Values estimated by a neural network for real and hypothetical materials (not first-principles results).

When amorphous W65Ca35 oxynitride with 85% N is calculated with ML-r2SCAN+rVV10 (remark: a learned potential made the glass), the Young's modulus E is 91 GPa.